Machine-learning estimates, not calculations

According to ML-HSE06, Ca substituting for Ga adjacent to Mo occupying one Ga site in β-Ga2O3 has a binding energy (attraction positive) for Ca_Ga(-1) + Mo_Ga(+2) → Ca_Ga–Mo_Ga(+1) of 0.91 eV. At the ML-HSE06 level, Se substituting N and migrating via a N vacancy in charge state 0 in orthorhombic Si2N2O shows a migration barrier of 4.87 eV. At the ML-estimated HSE06 level, a nearest-neighbor pair of an O interstitial and Mg at a Hf site in monoclinic HfO2 shows a binding energy for Mg_Hf(0) + O_i(+1) → Mg_Hf–O_i(+1) of 1.33 eV. According to ML-predicted HSE06, the 1NN complex of an interstitial Fe atom with the V_Si defect in diamond cubic Si (space group Fd-3m) has a binding energy (positive if they attract) (Fermi level at the conduction band's bottom) of 1.92 eV. At the ML-estimated HSE06 level, a single Bi atom replacing Ge adjacent to a single Cl atom replacing Ge in diamond-cubic Ge (space group Fd-3m) shows a binding energy (positive if they attract) (Bi_Ge(+1) + Cl_Ge(0) → Bi_Ge–Cl_Ge(+1)) of 1.12 eV. According to ML-estimated HSE06, interstitial lithium beside a Cu_i interstitial in bixbyite In2O3 (space group Ia-3) has a binding energy of the +3 complex of -0.53 eV. At the estimated HSE06 level, a complex of one Zr atom in place of a host Cd atom and a vacant Cd site at nearest-neighbour separation in zinc-blende CdTe (remark: shallow levels aren't counted) shows an energy of the +2/0 transition below the conduction band bottom of 1.4 eV. At the ML-HSE06 level, the nearest-neighbour configuration of As on the In sublattice and substitutional B on the In site in zinc-blende InP (space group F-43m) (remark: shallow levels aren't counted) shows a transition level for +2/+1 relative to the VBM of 0.58 eV. According to ML-predicted HSE06, Si on the Ti sublattice and one La atom in place of a host Ti atom side by side in antiferrodistortive SrTiO3 has a binding energy (positive if they attract) (La_Ti(-1) + Si_Ti(0) → La_Ti–Si_Ti(-1)) of 0.09 eV. At the surrogate HSE06 level, a single C atom replacing As in the first coordination shell of Ta substituting for Al in zinc-blende AlAs (remark: shallow levels aren't counted) shows a transition level above valence band (+1/0) of 1.29 eV. According to estimated HSE06, Cr migration by the vacancy mechanism in SiC (space group F-43m) (3C, on Si's site, paired with a vacancy of Si, charge 0) has a hopping barrier for long-range diffusion of 5.84 eV. According to ML-estimated HSE06, a zinc atom occupying a silicon site paired with an extra, interstitial copper atom in quartz (SiO2) (space group P3221) (remark: shallow levels aren't counted) has a location of ε(-1/-3) above the valence band edge of 7.46 eV. According to estimated HSE06, O at a site normally held by N in the first coordination shell of interstitial Fe in wurtzite GaN has a charge-conserving binding energy for O_N(+1) + Fe_i(+2) → O_N–Fe_i(+3) of -1.31 eV. At the ML-estimated HSE06 level, the +1 state of Ti atom at an interstitial site in rhombohedral YOF shows a migration barrier of 1.84 eV. At the ML-estimated HSE06 level, the nearest-neighbour pair of a single Y atom replacing Al and S at a site normally held by N in wurtzite AlN (remark: shallow levels aren't counted) shows a thermodynamic 0/-1 level above the valence band of 5.6 eV. At the ML-HSE06 level, interstitial Cr next to interstitial In in CuAu-type InGaAs2 (an ordered alloy) shows a pair binding energy for a Fermi level at the valence band's top of -0.45 eV. At the ML-estimated r2SCAN level, Zr_C–V_C pair in TiC (space group Fm-3m) (rock-salt) shows a migration barrier of 5.2 eV. According to ML-HSE06, a single H interstitial adjacent to a single As atom replacing La in hexagonal La2O3 (remark: shallow levels aren't counted) has a location of ε(-3/-5) above the valence band edge of 4.76 eV. According to ML-HSE06, an O atom occupying a Zr site paired with P replacing a Zr atom in Hf0.5Zr0.5O2 in hafnia's polar orthorhombic form, with Hf and Zr in alternate (001) planes has a complex binding energy with E_F at the conduction band's bottom of -0.41 eV. According to ML-HSE06, substitutional Sn on the Si site and an interstitial Mn atom side by side in β-Si3N4 has a binding energy of the neutral pair of 0.59 eV. According to surrogate HSE06, the Sr_Zr-Na_i complex in m-ZrO2 has a neutral complex dissociation energy of 4.05 eV. According to surrogate HSE06, Sb substituting for Ge next to Cl occupying one O site in rutile GeO2 (space group P42/mnm) has a binding energy with the Fermi level at the valence band's top of -0.68 eV. At the ML-HSE06 level, C on O's site next to a vacancy of O in θ-Al2O3 shows a defect-pair binding energy for C_O(-2) + v_O(0) → C_O–v_O(-2) of 0.6 eV. At the surrogate HSE06 level, Sc in place of one Zn atom next to a C interstitial in zinc-blende ZnSe (space group F-43m) shows a binding energy associated with Sc_Zn(+1) + C_i(+2) → Sc_Zn–C_i(+3) of -0.63 eV.